Values estimated by a neural network for materials that may not exist (not calculations)

ML-DD-r²SCANH gives Al₂CaO₄ (space group No. 63) a predicted electronic band gap of 8.34 eV. ML-DFT-HSE06 gives CdLiPS₄ (space group No. 82) a predicted electronic band gap of 3.84 eV. ML-DFT-HSE06 gives BeMn₃Si₆Ge₄N₁₇ (space group No. 12) a predicted electronic band gap of 2.90 eV. ML-DFT-HSE06 predicts that Cd₃SrSe₄ (space group No. 194) has a predicted electronic band gap of 1.66 eV. ML-DFT-HSE06 predicts that Sb4SiSe8 (space group F-43m) has a predicted electronic band gap of 0.98 eV. ML-DFT-HSE06 gives Al2Se2S9 (space group Pmn21) a predicted electronic band gap of 2.53 eV. ML-DFT-HSE06 gives Nd2As4O9 (space group P-1) (remark: 4f levels left out) a predicted electronic band gap of 4.57 eV. ML-DFT-HSE06 gives CrTaCa₂N₅ (space group No. 36) a predicted electronic band gap of 1.90 eV. ML-DFT-HSE06 gives NaAl3N2H12 (space group Cmcm) a predicted electronic band gap of 4.56 eV. ML-DFT-HSE06 gives Fe₂As₄O₉ (space group No. 2) a predicted electronic band gap of 3.27 eV. ML-DFT-HSE06 gives CdMg₂Te₃ (space group No. 131) a predicted electronic band gap of 2.47 eV. ML-GW (G0W0 from r²SCAN) gives W₇GdBa₁₅N₂₄ (space group No. 8) a predicted electronic band gap of 1.45 eV. ML-DFT-HSE06 gives BiSn₂Sr₅ (space group No. 140) a predicted electronic band gap of 0.00 eV. ML-DFT-HSE06 gives Bi₂CdSb₃TeSe₃ (space group No. 123) a predicted electronic band gap of 0.00 eV. ML-HSE06+D3 predicts that ZnLi₂SiTeSe₃ (space group No. 1) has a predicted electronic band gap of 3.12 eV. ML-DFT-HSE06 predicts that CrCsPO (space group No. 51) has a predicted electronic band gap of 0.11 eV.